{"formula": "Na2USe3", "sg": "C2/m, No. 12", "xc": "ML-r2SCAN+rVV10", "modulus of elasticity in shear [GPa]": 22.1}
{"formula": "I-42d ZnGeP2(100) on top of P2/c YTaO4(001)", "xc": "ML-r2SCAN+rVV10 with HSE06 band edges", "valence band step from YTaO4 to ZnGeP2 [eV]": 3.78}
{"formula": "Ni2Au2Ge", "sg": "P63/mmc", "case": "(10-13) surface", "xc": "ML-RPBE", "RPBE ΔE_ads(*H) [eV]": -0.13}
{"formula": "GaNi2Zn3", "sg": "Cmmm, No. 65", "xc": "ML-DFT (r2SCAN)", "modulus of elasticity in shear [GPa]": 53}